# Approximate values from a learned model for possibly hypothetical materials

[ML-DFT-r2SCAN] Ti3Si on amorphous HfSiO4 (remark: a learned potential made the glass): work of adhesion W_ad for rigid separation = 2.41 J/m2
[ML-DFT-r2SCAN] largely disordered TiY/a-ZrO2 interface (remark: a learned potential made the glass): work of adhesion W_ad for rigid separation = 5.02 J/m2
[ML-DFT-r2SCAN] crystalline OsWC2/a-Al2O3 interface, with 7 interfacial O atoms per nm² (remark: a learned potential made the glass): work of adhesion W_ad for rigid separation = 1.63 J/m2
[ML-DFT-r2SCAN] largely disordered AlZr/a-HfSiO4 interface, with 7 interfacial O atoms per nm² (remark: a learned potential made the glass): work of adhesion W_ad for rigid separation = 2.05 J/m2
[ML-DFT-r2SCAN] GaMn/a-ZrO2 interface (remark: a learned potential made the glass): work of adhesion W_ad for rigid separation = 0.80 J/m2
[ML-DFT-r2SCAN] AuBa on amorphous SiO2 (remark: a learned potential made the glass): work of adhesion W_ad for rigid separation = 1.86 J/m2
[ML-DFT-r2SCAN] crystalline HfAlC2/a-ZrO2 interface (remark: a learned potential made the glass): work of adhesion W_ad for rigid separation = 3.66 J/m2
[ML-DFT-r2SCAN] MnSi/a-Al2O3 interface (remark: a learned potential made the glass): work of adhesion W_ad for rigid separation = 0.97 J/m2